Surrogate-model predictions

{"compound": "hexagonal La2O3", "system": "Al on La's site next to C on O's site", "method": "estimated HSE06", "binding energy (positive if they attract) (Al_La(0) + C_O(-1) → Al_La–C_O(-1)) [eV]": 0.66}
{"compound": "beta-Si3N4", "system": "Ti_Si-Y_Si pair", "method": "surrogate HSE06", "remark": "shallow levels aren't counted", "0/-1 thermodynamic level (from VBM) [eV]": 0.92}
{"compound": "wurtzite AlN", "space_group": "P63mc", "system": "interstitial Co beside Cd in place of one Al atom", "method": "ML-predicted HSE06", "remark": "shallow levels aren't counted", "+1/0 transition level relative to the CBM (downward) [eV]": 3.33}
{"compound": "BN", "space_group": "F-43m", "system": "Ta on B's site next to interstitial F", "method": "ML-estimated HSE06", "binding energy of the neutral pair [eV]": 4.86}
{"compound": "HfO2", "system": "Ti in interstitial configuration in the +1 charge state, polar orthorhombic", "method": "ML-estimated r2SCAN", "migration barrier [eV]": 2.75}
{"compound": "HfZrO4", "space_group": "Pc", "system": "Cd_Zr-P_Zr pair, an ordered alloy", "method": "ML-estimated HSE06", "remark": "shallow levels aren't counted", "transition level below conduction band (+2/+1) [eV]": 5.15}
{"compound": "rutile SnO2", "space_group": "P42/mnm", "system": "1NN complex of Li on the Sn sublattice with C substituting for O", "method": "ML-predicted HSE06", "binding energy associated with C_O(+2) + Li_Sn(-3) → C_O–Li_Sn(-1) [eV]": 3.88}
{"compound": "α-quartz GeO2", "system": "single Ba atom replacing Ge paired with the P_Ge substitutional defect at nearest-neighbour distance", "method": "estimated HSE06", "remark": "shallow levels aren't counted", "transition level below conduction band (+2/+1) [eV]": 4.73}
{"compound": "diamond cubic Si", "system": "Cu atom at an interstitial site beside Mg on the Si site", "method": "estimated HSE06", "remark": "shallow levels aren't counted", "ε(+1/0) − E_V [eV]": 0.21}
{"compound": "3C-SiC", "system": "Be on C's site next to O on Si's site", "method": "ML-HSE06", "remark": "shallow levels aren't counted", "transition level below conduction band (0/-1) [eV]": 0.3}
{"compound": "GaP", "space_group": "F-43m", "system": "migration of interstitial Si, zinc-blende, charge -2", "method": "ML-r2SCAN", "rate-limiting migration barrier [eV]": 1.02}
{"compound": "monoclinic ZrO2", "system": "Ba on Zr's site next to Ta on Zr's site", "method": "ML-estimated HSE06", "energy lowering upon pairing, Ba_Zr(-2) + Ta_Zr(0) → Ba_Zr–Ta_Zr(-2) [eV]": 0.17}
{"compound": "zinc-blende ZnS", "space_group": "F-43m", "system": "one Hf atom in place of a host Zn atom with Ge occupying one Zn site as its nearest neighbour", "method": "ML-predicted HSE06", "binding energy with the Fermi level at the conduction band's bottom [eV]": 0.47}
{"compound": "wurtzite GaN", "system": "+4 state of Mo in interstitial configuration", "method": "ML-predicted r2SCAN", "kinetic barrier to long-range diffusion [eV]": 1.71}
{"compound": "β-Ga2O3", "system": "P_Ga-Y_Ga pair", "method": "ML-predicted HSE06", "charge-conserving binding energy for P_Ga(0) + Y_Ga(0) → P_Ga–Y_Ga(0) [eV]": 0.36}
{"compound": "α-quartz SiO2", "system": "Be on Si's site next to interstitial H", "method": "surrogate HSE06", "remark": "shallow levels aren't counted", "location of ε(+1/0) above the valence band edge [eV]": 0.83}
{"compound": "crystalline InGaZnO4, with Ga and Zn ordered in rows", "system": "Cd on Zn's site next to Mg on Zn's site", "method": "ML-estimated HSE06", "binding energy in the neutral charge state [eV]": 0.04}
{"compound": "zinc-blende GaAs", "system": "As_i-F_i pair", "method": "ML-HSE06", "fixed-charge binding energy for As_i(+1) + F_i(-1) → As_i–F_i(0) [eV]": 0.79}
{"compound": "Al2O3", "space_group": "C2/m", "system": "interstitial tungsten diffusion, θ-phase, charge +6", "method": "ML-predicted r2SCAN", "migration barrier [eV]": 2.72}
{"compound": "rock-salt MgO", "system": "Na_Mg-Zr_Mg pair", "method": "surrogate HSE06", "remark": "shallow levels aren't counted", "0/-1 transition level relative to the CBM (downward) [eV]": 0.58}
{"compound": "BeO", "system": "interstitial Sb atom in the +3 charge state, wurtzite", "method": "ML-r2SCAN", "migration enthalpy [eV]": 2.69}
{"compound": "rhombohedral LaAlO3", "space_group": "R-3c", "system": "nearest-neighbour configuration of one Fe atom in place of a host Al atom and substitutional C on the Al site", "method": "ML-predicted HSE06", "defect-pair binding energy for C_Al(+2) + Fe_Al(+2) → C_Al–Fe_Al(+4) [eV]": -0.2}
{"compound": "rutile TiO2", "system": "P_Ti-V_Ti pair, q = -3", "method": "surrogate r2SCAN", "migration energy [eV]": 1.98}
{"compound": "germanium", "system": "complex of an extra, interstitial Cl atom and a F interstitial", "method": "ML-predicted HSE06", "fixed-charge binding energy for Cl_i(+1) + F_i(-1) → Cl_i–F_i(0) [eV]": 0.8}
{"compound": "bixbyite In2O3", "system": "complex of Zn on the In sublattice and Be at a site normally held by In at nearest-neighbour separation", "method": "estimated HSE06", "binding energy for all-neutral constituents [eV]": 1.09}